Estimated by a model fitted to DFT

SnO2 (P42/mnm), W(Sn) diffusing via V(Sn), q = -3, rutile by ML-r2SCAN -> long-range migration barrier 3.71 eV
Si2N2O (Cmc21), Na on Si's site next to interstitial Be by ML-estimated HSE06 -> binding energy (attraction positive) for Na_Si(-3) + Be_i(0) → Na_Si–Be_i(-3) 1.17 eV
wurtzite GaN, Ca at a site normally held by Ga immediately neighbouring a single C atom replacing N by surrogate HSE06 -> binding energy (positive if they attract) (between neutral defects) 0.76 eV
ZrSiO4 (I41/amd), C on interstitial sites, q = +4, zircon-type by ML-r2SCAN -> migration barrier 1.96 eV
HfO2 (Pca21), B_Hf-Mg_Hf complex by ML-HSE06 (remark: shallow levels aren't counted) -> position of the -3/-4 level above the VBM 5.64 eV
monoclinic O₂Zr, complex formed by potassium at an interstitial site and vanadium at an interstitial site by ML-hybrid DFT (HSE06) (remark: shallow levels aren't counted) -> (+3/+2) defect level above the top of the valence band 2.99 eV
fluorite CaF2, nearest-neighbor pair of lithium in place of one calcium atom and substitutional iodine on the fluorine sublattice by ML-HSE06 (remark: shallow levels aren't counted) -> ε(+1/0) − E_V 2.57 eV
α-SnO, Fe on the Sn sublattice with Zn at a site normally held by Sn as its nearest neighbour by ML-HSE06 -> binding energy (positive if they attract) (Fermi level at the valence band's top) 0.27 eV
CuAu-I ordered InGaAs2, Re on In's site next to Zn on Ga's site, an ordered alloy by surrogate HSE06 (remark: shallow levels aren't counted) -> ε(+1/0) − E_V 0.39 eV
HfZrO4 (Pc), nearest-neighbour pair of In substituting for Hf and Br on the O sublattice, an ordered alloy by surrogate HSE06 (remark: shallow levels aren't counted) -> thermodynamic charge transition level (+2/0) from the valence band 1.01 eV
β-Ga2O3, Ta on Ga's site next to Ta on Ga's site by estimated HSE06 -> energy lowering upon pairing, Ta_Ga(+1) + Ta_Ga(+1) → Ta_Ga–Ta_Ga(+2) 0.03 eV
MoS2 (P63/mmc), diffusing W interstitials carrying total charge +2, bulk 2H by surrogate r2SCAN -> energy barrier for diffusion (excluding formation) 1.47 eV